Predictions of a model fitted to DFT for known or invented materials (not calculations)

ML-r2SCAN+rVV10 run on hexagonal Hf3VSe6 (P6322, #182) finished: cohesive energy E_c = 5.57 eV/atom
ML-r2SCAN run on tetragonal AgHf5Se4 (I4/m, #87) (remark: probably metallic, and in good metals electrons carry most of the heat) finished: κ_min = 0.635 W/m·K
ML-r2SCAN run on trigonal Ca6In17Ir2Au3 (P-3c1, #165) finished: mean imaginary part of the interband dielectric function from 800 to 2500 nm = 51.1
ML-r2SCAN run on Sr3Mg2 (P4/mmm) finished: ρ = 2.44 g/cm^3
ML-r2SCAN run on Ba2B2Te5 (P21/c) finished: dimensionless Fröhlich hole–phonon coupling constant = 1.79
ML-r2SCAN+U run on monoclinic RbNi(CO3)2 (C2/c, #15) finished: r.m.s. Fermi speed = 1.02 ×10⁵ m/s
ML-r2SCAN+rVV10 run on NaTl2GdF6 (I4/m) finished: highest lattice vibrational frequency = 456 1/cm
ML-r2SCAN+U run on tetragonal BaSnGeO4 (I4mm, #107) finished: highest longitudinal-optic mode frequency at the Brillouin zone centre = 732 1/cm